All results below come from a machine-learned surrogate that estimates what the named method would give; none is a calculation or measurement. Some random noise has been added.

Evaluating the trap binding energy (last interstitial only, all species neutral, positive if trapped) for Sc at an interstitial site trapped by a vacancy decorated with two Ga on adjacent substitutional sites in Si (Fd-3m) with ML-predicted HSE06 gives about 2.79 eV.
The ML-predicted HSE06 prediction for the total binding energy (neutral cluster relative to all its separate neutral parts, positive if bound) of a vacancy decorated with two S and two Ga on adjacent substitutional sites in silicon is 7.9 eV.
Question: For germanium containing the Ru interstitial attached to a vacancy with two As on neighbouring lattice sites (remark: all defects neutral), what is the incremental interstitial binding energy in ML-predicted HSE06? Answer: about 3.5 eV.
The ML-predicted HSE06 functional places the binding energy (energy released when two neutral defects form a neutral pair) for the nearest-neighbour configuration of the Ru_i defect and substitutional Al on the Si site in silicon at about 1.6 eV.
For the binding energy (separated minus paired, all defects neutral) for silicon containing substitutional Sn and substitutional Sn on the Si site as nearest neighbours, the ML-predicted HSE06 value is 0.0 eV.
In the case of the 1NN complex of the Co-on-Ge substitution with Mn occupying one Ge site in germanium, the neutral binding energy (referenced to the two isolated neutral defects, positive if pairing is favoured) from ML-predicted HSE06 is 1.07 eV.
For a system consisting of the first-neighbour pair formed by interstitial Mn and Br substituting for Ge in SiGe (F-43m) (remark: all defects neutral), the ML-predicted HSE06 defect-defect binding energy is 1.44 eV.
Note that the ML-predicted HSE06 binding energy of the added interstitial for interstitial C held at a vacancy whose nearest neighbours include three Al in silicon (remark: all defects neutral) is 5.64 eV.
[ML-predicted HSE06] The neutral binding energy (referenced to the two isolated neutral defects, positive if pairing is favoured) for SiGe (F-43m) with one Be atom in place of a host Si atom sitting right next to the Ag_i defect is 1.3 eV.
Evaluating the pairing energy (isolated neutral defects minus neutral pair, positive if bound) for an extra Ni atom between lattice sites in the first coordination shell of Se at a site normally held by Si in silicon with ML-predicted HSE06 gives about 0.46 eV.
The short answer is that the ML-predicted HSE06 pair binding strength (energy by which the neutral pair lies below its separate neutral constituents) for one W atom in place of a host Ge atom immediately neighbouring Se at a site normally held by Ge in SiGe, ordered as zinc blende (the real alloy is random) is 1.3 eV.
System: a vacant site bordered by three P and one Si in substitutional positions in germanium; functional: ML-predicted HSE06; total binding energy (energy released on assembling the neutral cluster from isolated neutral defects): 4.22 eV.
If you need the binding energy (neutral pair relative to its separate neutral parts, positive if bound) for Si (Fd-3m) containing substitutional Nb on the Si site and Pt on a host lattice site as nearest neighbours, ML-predicted HSE06 gives 1.61 eV.
Method: ML-predicted HSE06; property: neutral-pair binding energy; structure: the first-neighbour pair formed by one Pd atom in place of a host Ge atom and one Zn atom in place of a host Si atom in SiGe, ordered as zinc blende (the real alloy is random); value: 0.90 eV.
[ML-predicted HSE06] The neutral-pair binding energy (positive when the pair is more stable than its separate neutral parts) for the Ta-on-Si substitution paired with the W interstitial at nearest-neighbour distance in SiGe, ordered as zinc blende (the real alloy is random) is about 1.15 eV.
For a monovacancy with one Mg substituted in its first shell in Si with an extra Ru atom between lattice sites attached, we find the ML-predicted HSE06 attachment energy (one extra neutral interstitial joining a neutral cluster, positive if bound) to be about 3.0 eV.
The trapping energy (energy released when the neutral cluster binds one more neutral interstitial) for a single Nb interstitial attached to a dopant-vacancy complex of composition BiV in silicon, according to ML-predicted HSE06, is about 2.7 eV.
Property: incremental interstitial binding energy; system: the Zr_i defect bound to a complex of one vacancy and four Zn on adjoining lattice sites in silicon (remark: all defects neutral); ML-predicted HSE06 value: 2.15 eV.
